Estimates, from a fitted model

Columns: ML-estimated microhardness [GPa]; ML-estimated Debye temperature [K]; ML-estimated highest phonon frequency [cm⁻¹]; ML-estimated bulk modulus [GPa]; ML-estimated thermal conductivity [W/(m K)]
Nb0.13Zr2.87AlC2: 7.7 552 597 148 18.5
WTbN2: 16.3 452 625 244 11.6
technetium(IV) iodide: 0.90 113 241 13.6 0.97
Li4H5ClO4: 1.30 412 3673 22.2 2.73
TbHo2NbO7: 9.2 437 850 147 0.93
NRh6Si6 (P6/mmm, no. 191): 11.5 438 581 206 14.9
Pd20Fe3P6: 3.93 244 344 172 11.2
Zr0.63Ta0.37B2: 21.6 792 830 255 97
Ta3Si: 13.3 283 313 210 12.5
La3C4: 6.8 326 1090 80 2.91
Fe4La0.0564Sb12.07Yb0.8836: 4.23 290 259 90 1.52
Co1.9Cr0.1FeGe (Fm-3m): 6.1 423 266 213 43.1
Ti0.88V0.12C: 31.7 912 701 248 29.9
Hf2Tb: 1.70 202 143 74 12.4
Ni0.7Co0.3Cu0.01As0.98SeS0.01: 6.7 319 302 103 10.5
ZrPrNb: 1.90 188 198 69 9.7